Machine-learning estimates, not calculations

At the ML-predicted HSE06 hybrid DFT level, a pair made of copper in an interstitial position and sodium in an interstitial position in GaN shows a complex binding energy (EF at the CBM, positive = bound) of 0.92 eV.
At the surrogate HSE06 hybrid DFT level, molybdenum hopping between interstitial positions in rutile SnO2 (charge state +4) shows a migration barrier of 1.68 eV.
According to ML-HSE06 hybrid DFT, a pair made of boron on the aluminum site and chlorine on the oxygen site in corundum (Al2O3) has a complex binding energy (neutral defects, positive = bound) of 2.55 eV.
At the ML-predicted HSE06 hybrid DFT level, a pair made of lithium on the gallium site and molybdenum on the gallium site in β-Ga2O3 (remark: shallow levels aren't counted) shows an acceptor level (1-/0) above Ev of 2.91 eV.
At the estimated HSE06 hybrid DFT level, a pair made of zirconium on the indium site and carbon in an interstitial position in cubic In2O3 shows a complex binding energy (neutral defects, positive = bound) of 0.33 eV.
At the ML-HSE06 hybrid DFT level, B on Zr's site next to Ga on O's site in HfZrO4 in Pc (an ordered alloy) (remark: shallow levels aren't counted) shows a transition level (4-/3-) below Ec of 0.57 eV.
According to ML-estimated HSE06 hybrid DFT, interstitial Cr next to interstitial O in monoclinic ZrO2 in P21/c has a complex binding energy ((Cr_i–O_i)^{3+} formed from Cr_i^{3+} + O_i^{0}, positive = bound) of 0.22 eV.
According to surrogate HSE06 hybrid DFT, a pair made of phosphorus on the hafnium site and iron in an interstitial position in monoclinic HfO2 in P21/c, no. 14 has a complex binding energy ((P_Hf–Fe_i)^{5+} formed from P_Hf^{1+} + Fe_i^{4+}, positive = bound) of 0.39 eV.
According to estimated HSE06 hybrid DFT, a pair made of arsenic on the oxygen site and an oxygen vacancy in α-quartz SiO2 (remark: shallow levels aren't counted) has a triple donor level (2+/3+) above Ev of 0.44 eV.
At the ML-estimated r2SCAN meta-GGA level, diffusion of aluminum-site nickel via aluminum vacancies in AlN (charge state -2) shows a migration barrier of 2.48 eV.
According to surrogate HSE06 hybrid DFT, a pair made of silver on the zinc site and nickel in an interstitial position in ZnO (remark: shallow levels aren't counted) has a donor level (0/1+) above Ev of 1.41 eV.
According to estimated HSE06 hybrid DFT, a pair made of tin on the gallium site and manganese in an interstitial position in GaAs has a complex binding energy (EF at the VBM, positive = bound) of -0.65 eV.